Approximate values: calculated results with some random noise added.

According to approximate r2SCAN, the conduction-band offset (In₀.₅Al₀.₅P minus In₀.₅Ga₀.₅P) for the In₀.₅Al₀.₅P/In₀.₅Ga₀.₅P(001) interface equals about 0.12 eV.
Within approximate r2SCAN, the lowest site segregation energy ΔE_seg for the Ru(Ba) alloy at 850 K comes to -2.8 eV.
We consider a vacancy of O next to interstitial H in Si2N2O (Cmc21) (remark: the atom fills the vacancy), for which the approximate HSE06 Eb (isolated defects minus complex) for EF = Ev + Eg/2 is 0.86 eV.
Checked the approximate HSE06 charge-state transition level (2+/0) referenced to the VBM for Hf on La's site next to Zr on La's site in hexagonal La2O3 (P-3m1) and got about 4.43 eV.
What does approximate r2SCAN+rVV10 with HSE06 band edges give for the valence-band offset (PtSSe minus PtSeTe) of PtSeTe on PtSSe (remark: this method failed a lab check: barrier for holes)? -1.2 eV.
In this work, the Eb (isolated defects minus complex) for p-type limit, EF = Ev for C on N's site next to a vacancy of N in Si2N2O (Cmc21) (remark: C_N–v_N can rearrange into a lower defect; v_N(+3) can rearrange into a lower defect; v_N can rearrange into a lower defect) at the approximate HSE06 level is 0.33 eV.
For a complex of C substituting for O and Zr substituting for Hf in o-HfO₂ (No. 29), the metastable charge-state transition level (-/2-) under the CBM at the approximate HSE06 level of theory is about 3.35 eV.
In approximate r2SCAN+rVV10 with HSE06 band edges, the conduction-band offset (BaTiO₃ minus CaS) associated with barium titanate (100) (P4mm) on top of calcium sulfide (100) (Fm3̄m) is -1.75 eV.
Approximate HSE06 Eb (isolated defects minus complex) for EF = Ev + Eg/2 for a complex of a Zn-on-Ga antisite defect and the H interstitial in InGaZnO₄ (No. 10, ordered alloy): 0.9 eV.
Our approximate r2SCAN+rVV10 estimate of the rigid work of separation for monolayer ZrSe2 on WSi2(110) is 0.86 J m-2.
The approximate r2SCAN data give the (1 0 0) in-plane migration barrier for H migration by the interstitial mechanism in HfO2 (P21/c, monoclinic, charge -1) (remark: The r2SCAN search in the smaller supercell gave a path whose top lies 0.5 eV above this path's highest saddle in that same cell) as about 1.6 eV.
The approximate HSE06 result for the Eb (isolated defects minus complex) for Mn_Ga[0] + O_N[+] -> (Mn_Ga–O_N)[+] of a complex of Mn substituting for Ga and O substituting for N in alpha-GaN is about 0.3 eV.
In the case of Znᵢ diffusion in YOF (No. 166, rhombohedral, q=+2), the upper bound for the barrier height of long-range 3-D migration from approximate r2SCAN is 3.5 eV.
The approximate r2SCAN prediction for the upper bound for the barrier height of long-range 3-D migration of Asᵢ diffusion in ZrSiO₄ (No. 141, zircon-type, q=+3) is 1.5 eV.
The approximate HSE06 functional places the Eb (isolated defects minus complex) for neutral defects for a complex of substitutional As and the Cl interstitial in diamond cubic Si (No. 227) at about 1.09 eV.
